# Properties predicted by machine learning (not simulated directly)

| compound | symmetry | case | functional | remark | result |
|---|---|---|---|---|---|
| antimony-tellurium-sulfur glass (17 at.% Sb, 16 at.% Te and 67 at.% S) | - | - | ML-r²SCAN+D3 | a learned potential made the glass | predicted band gap excluding tail states 1.29 eV |
| MnAl₂Te₄ | I-42m, No. 121 | (100) face, from the bulk band edges | ML-HSE06 | - | ionization potential 6.22 eV |
| Si:H glass (5 at.% H, mass density 2.303 g cm⁻³) | - | - | ML-r²SCAN+rVV10 | a learned potential made the glass | E-modulus 112 GPa |
| YNbC | Pmmm, No. 47 | (010) face | ML-r²SCAN | - | work function Φ 3.01 eV |
| junction between Ba₀.₅Sr₀.₅TiO₃ and NaSbO₃, coherently strained to (001)-oriented Ba₀.₅Pb₀.₅TiO₃ | - | - | an ML model of a dielectric-dependent hybrid+SOC | this method failed a lab check | Ev(first layer) - Ev(second layer) 0.92 eV |
| Ho–ZnO(000-1) interface | - | - | ML-r²SCAN with HSE06 band edges | this method failed a lab check; 4f levels left out | Ec − EF at the interface -0.10 eV |
| Sr₁₈.₂Si₁₅.₄Mg₁₁.₈O₄₂N₁₂.₆ glass | - | - | ML-HSE06 | a learned potential made the glass | predicted Eg including tail states 3.55 eV |
| Ir2InGa | P4/mmm | (001) surface | ML-r²SCAN | - | *NH₃ adsorption energy ΔE from r2SCAN -0.67 eV |
| nickel tungsten oxide (NiWO₄) | P2₁/c, No. 14 | - | ML-r²SCAN | - | electron effective mass m* 1.17 m_e |
| YCo₄Ga | P-6m2, No. 187 | (0001) face | ML-r²SCAN | - | surface formation energy 1.91 J/m^2 |
| CaHf₂NbC₂N₂ | R-3m, No. 166 | - | ML-r²SCAN | - | predicted energy band gap 0.00 eV |
| C₄H₈Se₂S₂ | P2₁/c, No. 14 | - | ML-r²SCAN+rVV10 | - | hole eff. mass 2.76 m_e |